Surrogate-model predictions

compound; symmetry; system; method; remark; result
fluorite CaF2; -; nearest-neighbour configuration of the Si-on-F substitution and substitutional La on the Ca site; ML-estimated HSE06; shallow levels aren't counted; ε(0/-1) measured down from the conduction band edge 3.45 eV
quartz (SiO2); P3221; complex of a single K atom replacing Si and the O_Si substitutional defect at nearest-neighbour separation; ML-predicted HSE06; shallow levels aren't counted; ε(+2/+1) measured down from the conduction band edge 7.22 eV
wurtzite GaN; P63mc; one F atom in place of a host N atom as a nearest neighbour of one As atom in place of a host Ga atom; ML-HSE06; shallow levels aren't counted; +2/0 level below the conduction band minimum 0.66 eV
InGaZnO4; P2/m; Li_In-Sb_Zn complex, an ordered alloy; estimated HSE06; shallow levels aren't counted; ε(+2/+1) measured down from the conduction band edge 2.75 eV
monoclinic HfO2; P21/c; La_Hf-Mn_Hf pair; estimated HSE06; shallow levels aren't counted; energy of the -2/-3 transition below the conduction band bottom 2.47 eV
HfZrO4; Pc; complex of a single O vacancy and Al occupying one Hf site at nearest-neighbour separation, an ordered alloy; ML-estimated HSE06; shallow levels aren't counted; -1/-3 level below the conduction band minimum 0.19 eV
α-Al2O3; -; Li_Al-P_O complex; ML-HSE06; shallow levels aren't counted; transition level below conduction band (+4/+3) 7.07 eV
hexagonal La2O3; -; 1NN complex of the N_i defect with one Sn atom in place of a host La atom; surrogate HSE06; shallow levels aren't counted; -2/-4 level below the conduction band minimum 0.28 eV